Formula	Space group	Case	Functional	Remark	Result
Pr$_{2}$CaO$_{4}$(111)	Fmm2	-	ML-r²SCAN+rVV10	4f levels left out	valence band maximum below the vacuum level 5.0 eV
Lu2Ir2O7	C2/m	Ti on Lu's site, in the growth that favours it most	ML-r²SCAN with HSE06 band edges	further charges may be stable	formation energy (E$_{F}$ = E$_{g}$/2) 1.1 eV
SnNiAl2Pb2O8	Imm2	-	ML-r2SCAN	-	shear modulus 65 GPa
film of BiScO$_{3}$(010) on trigonal SiO$_{2}$(01$\bar{1}$1)	-	-	ML-r²SCAN+rVV10	this method failed a lab check	work of separation 2.3 J/m²
ordered CuIn$_{0.5}$Al$_{0.5}$S$_{2}$	I$\bar{4}$	P at an interstitial site, in the growth regime where the defect forms most readily	ML-r²SCAN with HSE06 band edges	further charges may be stable	formation energy (E$_{F}$ = E$_{g}$/2) 3.0 eV
amorphous Zr29Co28W25Zn18 oxide	-	-	ML-r²SCAN+rVV10	a learned potential made the glass	modulus of elasticity 78 GPa
ZnGaCuSnSe5	C2221	temperature: 300	ML-r2SCAN	-	isotope-pure κ$_{ph}$ at T = 300 K, averaged over directions (BTE, r2SCAN) 5 W/m·K
LaPb$_{3}$/InGaAs$_{2}$(001) contact	-	-	ML-r2SCAN	-	interfacial energy γ -0.2 J/m²